Predictions of a model fitted to DFT for possibly hypothetical materials.

Ru (space group #194), Ru vacancy diffusion, path: the easiest
functional: ML-r²SCAN on a learned potential's paths
barrier height for migration: 1.99 eV

Li3BiS3 (space group #148), Li_{i} migration, ion charge: 3, path: the easiest
functional: ML-r²SCAN+rVV10 on a learned potential's paths
barrier height for migration: 0.54 eV

CaTaO2N (space group #140), N vacancy diffusion, ion charge: 2, path: the easiest
functional: ML-r²SCAN+rVV10 on a learned potential's paths
barrier height for migration: 1.97 eV

CdZrO3 (space group #62), O vacancy diffusion, ion charge: -2, path: the easiest
functional: ML-r²SCAN on a learned potential's paths
barrier height for migration: 0.63 eV

Ho2ZnS4 (space group #62), Zn vacancy diffusion, ion charge: 3, path: the easiest
functional: ML-r²SCAN+rVV10 on a learned potential's paths
barrier height for migration: 1.11 eV

Ca2BAsN4 (space group Pnnm), N migration by the vacancy mechanism, charge: -3, path: the easiest
functional: ML-r²SCAN on a learned potential's paths
barrier height for migration: 1.05 eV

Mg2Ni7GaP3 (space group I-4m2), Mg migration by the vacancy mechanism, path: the easiest
functional: ML-r²SCAN on a learned potential's paths
barrier height for migration: 1.11 eV

Sc3Si2 (space group #127), Sc vacancy diffusion, path: the easiest
functional: ML-r²SCAN on a learned potential's paths
barrier height for migration: 1.33 eV

Ag3PS4 (space group #31), Ag vacancy diffusion, ion charge: 1, path: the easiest
functional: ML-r²SCAN on a learned potential's paths
barrier height for migration: 0.28 eV

SrSi2O5 (space group #62), Sr vacancy diffusion, ion charge: 2, path: the easiest
functional: ML-r²SCAN on a learned potential's paths
barrier height for migration: 1.89 eV

Li2B3ON3 (space group #25), O_{i} migration, ion charge: -2, path: the easiest
functional: ML-r²SCAN on a learned potential's paths
barrier height for migration: 0.84 eV

YNbO4 (space group #13), Y vacancy diffusion, ion charge: 3, path: the easiest
functional: ML-r²SCAN on a learned potential's paths
barrier height for migration: 2.62 eV

Ni4SiO7 (space group P63), O migration by the vacancy mechanism, charge: -2, path: the easiest
functional: ML-HSE06 on a learned potential's paths
barrier height for migration: 1.02 eV

AlAs (space group #216), As_{i} migration, path: the easiest
functional: ML-r²SCAN+rVV10 on a learned potential's paths
barrier height for migration: 0.71 eV

ordered YPd2In0.5Ga1.5 (space group #115), Ga_{i} migration, path: the easiest
functional: ML-r²SCAN on a learned potential's paths
barrier height for migration: 0.38 eV

V6AlAs (space group #200), Al vacancy diffusion, path: the easiest
functional: ML-r²SCAN on a learned potential's paths
barrier height for migration: 1.53 eV

Be4Hg7Se7S5 (space group #216), Hg vacancy diffusion, ion charge: 2, path: the easiest
functional: ML-r²SCAN+rVV10 on a learned potential's paths
barrier height for migration: 0.67 eV

In3Sc5O12 (space group #230), In vacancy diffusion, ion charge: 3, path: the easiest
functional: ML-HSE06 on a learned potential's paths
barrier height for migration: 1.56 eV

Cu2MnSnS4 (space group I-42m), S migration by the vacancy mechanism, path: the easiest
functional: ML-HSE06 on a learned potential's paths
barrier height for migration: 0.85 eV

Hf2BeSi (space group P21/m), Hf migration by the vacancy mechanism, path: the easiest
functional: ML-r²SCAN on a learned potential's paths
barrier height for migration: 2.46 eV

CaCdS2 (space group #156), Ca_{i} migration, ion charge: 2, path: the easiest
functional: ML-r²SCAN on a learned potential's paths
barrier height for migration: 0.72 eV

Sr3Ga2P4 (space group #15), P vacancy diffusion, ion charge: -3, path: the easiest
functional: ML-HSE06 on a learned potential's paths
barrier height for migration: 0.92 eV

ScGaO3 (space group #62), O vacancy diffusion, ion charge: -2, path: the easiest
functional: ML-HSE06 on a learned potential's paths
barrier height for migration: 0.61 eV

Ni15O28 (space group P-1), O migration by the vacancy mechanism, charge: 2, path: the easiest
functional: ML-HSE06 on a learned potential's paths
barrier height for migration: 1.68 eV